Machine-learning estimates, not calculations

compound & space group & system & method & remark & result \\
\hline
zinc-blende GaP & F-43m & Li on the Ga sublattice with the V_P defect as its nearest neighbour & ML-estimated HSE06 & shallow levels aren't counted & +1/-1 level, VBM-referenced 0.7 eV \\
CuAu-I ordered InGaAs2 & - & W replacing a Ga atom beside Ag on the Ga site, an ordered alloy & estimated HSE06 & shallow levels aren't counted & E(0/-1) − E_VBM 0.59 eV \\
monoclinic HfO2 & P21/c & As_O-Si_Hf pair & estimated HSE06 & shallow levels aren't counted & thermodynamic +3/+1 level above the valence band 2.52 eV \\
4H-SiC & - & Cl_C-Cu_i pair & ML-predicted HSE06 & shallow levels aren't counted & transition level above valence band (0/-1) 3.07 eV \\